compound, space group, system, theory, remark, result
cadmium chromium fluoride CdCrF5, #15, -, ML-r2SCAN+U, -, elastic constant (C13) 60 GPa
TiMnFeCuIr12, #186, -, ML-r2SCAN meta-GGA, -, elastic constant (C44) 150.7 GPa
strontium zirconium oxide Sr6ZrO8, #225, "H_i, under the most favorable growth conditions for the defect", ML-r2SCAN with HSE06 band edges, further charges may be stable, formation energy with Fermi level at valence band top (charge +1) -2.18 eV
Ag3AsO4, #6, -, ML-r2SCAN meta-GGA, -, estimated least direct gap slope with log volume 0.31 eV
Li12Ac2VAsO17, #2, -, ML-r2SCAN shifted to the HSE06 gap, -, estimated onset above band gap 0.154 eV
thallium copper gallium fluoride TlCuGaF6, #5, -, ML-r2SCAN meta-GGA, -, gap slope with pressure -34 meV/GPa
TlCoCl3, Pbca, -, ML-r2SCAN+U shifted to the HSE06 gap, -, refractive index at 589 nm 1.99
intermetallic Sr2Cu4SnNi3, #62, -, ML-r2SCAN meta-GGA, -, reflectance (650 nm) 60.2 %